Properties predicted by machine learning for possibly hypothetical materials:

At the ML-hybrid DFT (HSE06) level, MgSrCu4V4O16 (I-42d) shows an estimated band gap of 3.68 eV.
According to ML-DFT (r2SCAN), Ti3Fe2Co (P4/mmm) has a plasma frequency of 4.29 eV.
At the ML-r2SCAN+U level, K2Ra2Mn3SeO12 (P-3m1) shows a bulk modulus of 56 GPa.
According to an ML model of a dielectric-dependent hybrid + spin-orbit coupling, KTaO3/AgNb0.5Ta0.5O3, strained to PbHf0.5Ge0.5O3 (001) (remark: this method failed a lab check) has an electron barrier from the first layer into the second of -0.32 eV.